Estimated by a model fitted to DFT

Formula & Case & Method & Remark & +1/0 level, VBM-referenced [eV] \\
\hline
m-ZrO2 & complex of the In_Zr substitutional defect and the Hf_Zr substitutional defect at nearest-neighbour separation & ML-HSE06 & shallow levels aren't counted & 0.41 \\